Calculated results with some random noise added

θ-Al2O3 (space group C2/m), Si on Al's site next to interstitial H; approximate HSE06; neutral binding energy: 3.74 eV
Si-I, Ge substituting for Si adjacent to the Ge-on-Si substitution; approximate HSE06; binding energy for all-neutral constituents: 0.29 eV
crystalline InGaZnO4, with Ga and Zn ordered in rows, one Li atom in place of a host Zn atom directly beside the Zn monovacancy; approximate HSE06; pair binding energy (Li_Zn(-1) + v_Zn(-1) → Li_Zn–v_Zn(-2)): -0.14 eV
anatase TiO2, Mg_Ti-Mg_Ti pair; approximate HSE06; pair binding energy (Mg_Ti(-2) + Mg_Ti(-2) → Mg_Ti–Mg_Ti(-4)): -0.22 eV
4H-SiC, B-on-C substitution immediately neighbouring O at an interstitial site; approximate HSE06; E_B (neutral): 1.68 eV
monoclinic ZrO2, N on O's site next to a vacancy of O; approximate HSE06 (remark: the host may rearrange around N_O–v_O(+7); N_O–v_O(+7) may not be converged); binding energy associated with N_O(+5) + v_O(+2) → N_O–v_O(+7): -0.62 eV
alpha-quartz SiO2, H_i interstitial next to an oxygen interstitial; approximate HSE06; binding energy (Fermi level at the conduction band's bottom): -1.21 eV
CuAu-I ordered InGaAs2 (space group P-4m2), C on the As sublattice with Si on the In sublattice as its nearest neighbour, an ordered alloy; approximate HSE06 (remark: C_As–Si_In(0) can rearrange into a lower defect); binding energy (positive if they attract) (Fermi level at mid-gap): 0.38 eV
cubic Y2O3 (space group Ia-3), complex of an empty Y lattice site and Al on the Y sublattice at nearest-neighbour separation; approximate HSE06 (remark: the host may rearrange around Al_Y–v_Y(0)); binding energy, neutral complex from neutral partners: 0.51 eV
2H-MoS2 (space group P63/mmc), Re substituting for Mo adjacent to a vacant Mo site; approximate HSE06 (remark: the donor level of Re_Mo is probably too deep); complex binding energy, Re_Mo(+1) + v_Mo(-2) → Re_Mo–v_Mo(-1): 1.16 eV
β-Ga2O3 (space group C2/m), O monovacancy adjacent to the In_Ga substitutional defect; approximate HSE06; binding energy evaluated at mid-gap: -0.12 eV
litharge-type SnO, N-on-O substitution directly beside one F atom in place of a host O atom; approximate HSE06; pair binding energy at total charge 0: 0.65 eV
wurtzite GaN, Li on Ga's site next to Mg on Ga's site; approximate HSE06; binding energy associated with Li_Ga(-2) + Mg_Ga(-1) → Li_Ga–Mg_Ga(-3): -1.06 eV
wurtzite AlN, Ge on Al's site next to interstitial H; approximate HSE06; pair binding energy (Ge_Al(-1) + H_i(-1) → Ge_Al–H_i(-2)): -0.19 eV
quartz-type GeO2, P_Ge-Y_Ge complex; approximate HSE06 (remark: Y_Ge can rearrange into a lower defect); defect-pair binding energy for P_Ge(+1) + Y_Ge(-1) → P_Ge–Y_Ge(0): 1.52 eV
zinc-blende CdTe (space group F-43m), Ga_Cd substitutional defect next to a single P atom replacing Te; approximate HSE06; charge-conserving binding energy for Ga_Cd(+1) + P_Te(-1) → Ga_Cd–P_Te(0): 0.96 eV
bixbyite In2O3, complex of a gallium atom occupying an indium site and a molybdenum atom occupying an indium site; approximate HSE06; pair binding energy for a Fermi level at the conduction band's bottom: 0.25 eV
HfO2 (space group Pca21), aluminum in place of one hafnium atom paired with a Sr_Hf substitution; approximate HSE06; binding energy when E_F lies at mid-gap: 0.13 eV
wurtzite ZnO (space group P63mc), V_Zn-V_Zn pair; approximate HSE06 (remark: the host may rearrange around v_Zn–v_Zn(0)); binding energy (positive if they attract) (between neutral defects): 1.12 eV
HfZrO4 (space group Pc), F-on-O substitution paired with the F_O substitutional defect at nearest-neighbour distance, an ordered alloy; approximate HSE06; binding energy (positive if they attract) (F_O(-1) + F_O(-1) → F_O–F_O(-2)): 0.95 eV
SiGe, ordered as zinc blende (the real alloy is random), C on Si's site next to a vacancy of Ge; approximate HSE06 (remark: C_Si–v_Ge(0) can rearrange into a lower defect; C_Si(0) can rearrange into a lower defect; v_Ge(0) can rearrange into a lower defect); binding energy for all-neutral constituents: 0.1 eV
rhombohedral LaAlO3, F_O-Si_Al complex; approximate HSE06; binding energy (positive if they attract) (F_O(+1) + Si_Al(+1) → F_O–Si_Al(+2)): -0.47 eV
hexagonal La2O3 (space group P-3m1), Ge replacing a La atom next to a V_La vacancy; approximate HSE06 (remark: the host may rearrange around Ge_La–v_La(-4); Ge_La–v_La(-4) may not be converged; Ge_La–v_La can rearrange into a lower defect); fixed-charge binding energy (q = -4): -0.04 eV
bulk hexagonal BN, O occupying one N site in the first coordination shell of Mg substituting for B; approximate HSE06; binding energy (positive if they attract) (Mg_B(0) + O_N(+1) → Mg_B–O_N(+1)): 2.58 eV
HfSiO4 (space group I41/amd), nearest-neighbour pair of one Si atom in place of a host Hf atom and one P atom in place of a host Si atom; approximate HSE06; fixed-charge binding energy for P_Si(+1) + Si_Hf(-1) → P_Si–Si_Hf(0): 0.83 eV
zinc-blende BAs, As at a site normally held by B next to the As_B substitutional defect; approximate HSE06; binding energy at E_F = the valence band's top: -1.56 eV
diamond (C), complex of an Al atom occupying a C site and Be replacing a C atom; approximate HSE06; E_B (neutral): 4.85 eV
beta-Si3N4 (space group P63/m), Si on N's site next to a vacancy of N; approximate HSE06; stabilization energy of the pair in Si_N(+1) + v_N(+1) → Si_N–v_N(+2): -0.05 eV
rutile SnO2 (space group P42/mnm), Ga_Sn-Nb_Sn pair; approximate HSE06; binding energy (positive if they attract) (Ga_Sn(0) + Nb_Sn(+1) → Ga_Sn–Nb_Sn(+1)): 0.14 eV